Learned estimates of DFT results for real and hypothetical materials (not simulated directly)

Cu₄Tc₂As₄S₅(201) slab (Pmmm, no. 47) by ML-r²SCAN+rVV10 → E_vac − EF 5.06 eV
N-terminated diamond(001)/ScAg interface by ML-r²SCAN with HSE06 band edges (remark: this method failed a lab check) → n-type Schottky barrier 3.62 eV
P21212 As2SO6(001) on Pmn21 Ag3PS4(010) by ML-r²SCAN+rVV10 (remark: this method failed a lab check) → W_sep 0.24 J/m^2
NaNi₃AlO₅(151) slab (C2/m, no. 12) by ML-RPBE → DFT (RPBE) adsorption energy for O* 2.54 eV
SiGe₃–a-Tm₀.₉La₀.₁O₁.₅ interface by ML-r²SCAN with hybrid band edges (remark: a learned potential made the glass; this method failed a lab check; 4f levels left out) → conduction band offset (CBO, Tm₀.₉La₀.₁O₁.₅ relative to SiGe₃) 2.40 eV
amorphous aluminum silicon oxynitride (Al₀.₅₃Si₀.₄₇O₀.₈₃₂N₀.₆₀₂) by ML-r²SCAN+rVV10 (remark: a learned potential made the glass) → density 2.96 g/cm3
a-SiO₂/a-HfO₂ (oxide layer: 75% Sc + 25% B) by ML-r²SCAN (remark: a learned potential made the glass; this method failed a lab check; the HfO2 is largely crystalline) → change in threshold voltage -0.127 V
RbSnP (P1) by ML-HSE06+D3 → predicted Eg 1.38 eV
CsFe₂F₆ (Pnma, no. 62) by ML-HSE06 → electronic dielectric constant 2.47
dibromine pentoxide (Br₂O₅) (P2₁/c, no. 14), (001) slab by ML-r²SCAN → valence band maximum below the vacuum level 8.37 eV
Ag₅PS₄Cl₂ (P2/m, no. 10) by ML-LAK → predicted Eg 2.00 eV
Mg₆ZrO₈ (Fm3̄m, no. 225), interstitial Mg diffusion, ion charge: 2, path: the easiest by ML-r²SCAN on a learned potential's paths → migration barrier Em 2.72 eV